Values estimated by a neural network for known or invented materials:

ML-r2SCAN+rVV10 run on Fm-3m Al(111) on I4/mmm Sm2O2Te(101), fit 3 (remark: this method failed a lab check) finished: ideal work of separation (W_sep) = 0.79 J/m²
ML-r2SCAN+rVV10 run on trigonal Be2GeTe4 (0001) surface [P-3m1] finished: surface formation energy = 0.14 J/m²
ML-HSE06 + SOC run on In0.25Al0.75As0.125P0.875/In0.375Al0.625P on GaP(001) (remark: this method failed a lab check) finished: valence-band offset (In0.25Al0.75As0.125P0.875 minus In0.375Al0.625P) = 0.00 eV
ML-r2SCAN+rVV10 run on orthorhombic Ga4Te3 (110) surface [Pnnm] finished: surface formation energy = 0.42 J/m²
ML-r2SCAN with hybrid band edges run on a-Ti0.7Hf0.3O2 on GaAs (remark: a learned potential made the glass; this method failed a lab check) finished: conduction-edge offset (Ti0.7Hf0.3O2 minus GaAs) = 0.83 eV
ML-r2SCAN+rVV10 run on monoclinic H17C13N3O8 [Cc] finished: incompressibility = 18.7 GPa
ML-r²SCAN run on hexagonal SrGaZn [P63/mmc], Ga–Zn antisite pair, charge: 0 finished: formation energy of a close antisite pair = 0.16 eV
ML-r²SCAN run on rhombohedral Sc4AgZnGa2 (10-14) surface [R-3m] finished: surface formation energy = 1.46 J/m²
an ML model of a dielectric-dependent hybrid + SOC run on PbTiO3/LaAlO3 on LaAl0.75Ga0.25O3(001) (remark: this method failed a lab check) finished: valence-band offset (PbTiO3 minus LaAlO3) = 1.37 eV
ML-r2SCAN+rVV10 with HSE06 band edges run on orthorhombic BiInO3 (110) on top of rhombohedral CaCO3 (21-34) finished: valence-band offset (BiInO3 minus CaCO3) = 1.01 eV
ML-r2SCAN+rVV10 run on triclinic C13H13S3O6 [P-1] finished: me* = 6.4 m_0
ML-r2SCAN+rVV10 run on Ba3Cu2Br8 [P42] finished: me* = 0.43 m_0
ML-r²SCAN run on rhombohedral Zn3Cu5Se8O24 [R3m] finished: me* = 12.7 m_0
ML-r2SCAN+rVV10 run on monoclinic Tl4In8Sn3Te19 (10-1) surface [C2] finished: ionization potential (IP) = 5.16 eV
ML-r2SCAN+rVV10 run on Rb2CdSnS4 [Pca21], (100) surface finished: surface formation energy = 0.38 J/m²
ML-r²SCAN run on cubic La2YO4 [Fd-3m] finished: predicted energy gap = 0.00 eV